A fitted model's guesses (not calculations):

| crystal | symmetry | functional | remark | result |
|---|---|---|---|---|
| Y3Pd4Au7 (010) | C2/m | ML-r2SCAN+rVV10 | - | work function Φ 4.40 eV |
| TiMnN2 | R-3m | ML-PBEsol | - | shear modulus of elasticity 157 GPa |
| NiAl(110) on MoN(0001) (δ-MoN structure) | - | ML-r2SCAN+rVV10 | this method failed a lab check | interfacial cleavage energy 3.00 J m⁻² |
| non-crystalline 73.9Ta2O5–26.1SiO2 (mol%) | - | ML-r2SCAN | a learned potential made the glass | static relative permittivity εr 15.4 |